MoOBr4 in I4, C dopant on an O site
functional: ML-DD-RSH-CAM
remark: further charges may be stable
transition level above valence band (0/-1): 1.57 eV

junction between YIn0.5Al0.5O3 and SrTi0.25Sn0.75O3 (substrate: La0.5Y0.5ScO3(001))
functional: an ML model of a dielectric-dependent hybrid + SOC
remark: this method failed a lab check
hole barrier from the first layer into the second: 0.27 eV

YCo3Ag2 in P6/mmm
functional: ML-DFT-r2SCAN
plasma frequency: 4.03 eV

amorphous Si67Ba23Y10 oxide
functional: ML-r2SCAN+rVV10
remark: a learned potential made the glass
Young's modulus: 60 GPa